Source of all values: a machine-learned model estimating the named method's output, not calculations or measurements. Some random noise has been added.

Property: segregation energy (best interface site versus semiconductor bulk, negative values favour pile-up); system: the B_Si substitutional defect at the boundary between Si(100) and a film of Pb (remark: an idealized interface); estimated r²SCAN value: 0.2 eV.
As for a layer of Ni(001) on a substrate of Ta-terminated TaN(0001) (ε-TaN structure) with 2.1 sulfur atoms per square nanometre sandwiched between them (remark: not checked against measurements), the relaxed work of separation (cost per unit area of detaching the film, with the impurity on the more favourable face) with estimated r²SCAN comes out at about 4.6 J/m^2.
Note that the estimated HSE06 association energy (neutral defects, positive means attraction) for a Pd_Hf-Ca_Hf pair in orthorhombic hafnia (Pca21) is 0.9 eV.
The estimated r²SCAN+rVV10 value of the relaxed adhesion energy (work per area to split the interface, minimized over which surface keeps the impurity) for an interface holding 8.8 atoms/nm² of fluorine between Ir(111) and BaO-terminated BaSnO3(001) (cubic perovskite type) (remark: this method failed a lab check: a work of adhesion's change between two substrates) is 1.15 J/m^2.
Note that the estimated r²SCAN interfacial segregation energy (energy at the preferred interface site, taking the semiconductor interior as zero) for the AuGa/SiGe(110) interface with one nitrogen atom in place of a host Si atom (remark: an idealized interface) is -1.84 eV.
Our estimated r²SCAN estimate of the dopant segregation energy (best interface site relative to the semiconductor interior, negative if the interface is preferred) for substitutional arsenic placed at the V3Si (A15)-on-Ge(110) interface (remark: an idealized interface) is about -1.72 eV.
For an interstitial platinum atom neighboring the lanthanum vacancy in rhombohedral lanthanum aluminium oxide (R-3c, #167), the binding energy for neutral defects (positive if bound) at the estimated HSE06 level of theory is 7.61 eV.
The value we adopt for the estimated HSE06 neutral complex binding energy of the sulfur adatom paired with arsenic substituting for Se at nearest-neighbour distance in ML WSe2 is 1.1 eV.
The entry for a single boron adatom and nitrogen substituting for S in adjacent positions in the ML WS2 lattice records the estimated HSE06 pair binding energy (neutral charge states, negative if unbound) as 3.1 eV.
The estimated r²SCAN prediction for the impurity-modified work of separation of Ru(0001) bonded to In2O3(0001) (corundum structure) with 12.7 chlorine atoms per square nanometre in between (remark: not checked against measurements) is 0.1 J/m^2.
The predicted binding energy (cost of moving the two defects far apart, all species neutral) for the W monovacancy as a nearest neighbour of substitutional hafnium on the W site in ML WS2, using estimated HSE06, is 0.1 eV.
At the estimated r²SCAN level, the work of separation (relaxed separated slabs minus the joined interface, per unit area, with the impurity on its preferred side) for TiN(001) on WB(112) (α-MoB type) with a sheet density of 5.2e14 oxygen atoms per cm² where the two meet (remark: not checked against measurements) is 0.6 J/m^2.
The estimated r²SCAN+rVV10 prediction for the work of separation (relaxed, with the impurity staying on whichever surface gives the lower energy) of an overlayer of Bi(0001) on SiO2(110) (rutile structure) with a sheet density of 1.3e15 fluorine atoms per cm² at the buried interface (remark: this method failed a lab check: a work of adhesion's change between two substrates) is 1.2 J/m^2.
We consider the Al_i–Ru_Si complex in silicon, for which the estimated HSE06 binding energy (positive if they attract) (between neutral defects) is 2.0 eV.
Turning to the aluminum-sulfur pair (Al_Ge–S_Ge) in zinc-blende SiGe (an ordered alloy), the estimated HSE06 binding energy (positive if they attract) (between neutral defects) amounts to about 1.20 eV.
According to estimated HSE06, the Eb (> 0 is attractive) for neutral defects for a magnesium–palladium defect pair (Mg_In–Pd_i) in CuAu-I ordered GaInAs2 (ordered alloy phase) equals 1.0 eV.
The estimated r²SCAN+rVV10 functional places the relaxed work of separation for the Ru(0001)/HfO2(001) (tetragonal zirconia structure) interface after the addition of 10.5 atoms of fluorine per square nanometre (remark: this method failed a lab check: a work of adhesion's change between two substrates) at 1.4 J/m^2.
